Surrogate-model predictions

formula  method  remark  work of separation [J/m²]
Pt(001) on ScN(001)  estimated r2SCAN+rVV10  this method failed its lab check  2.2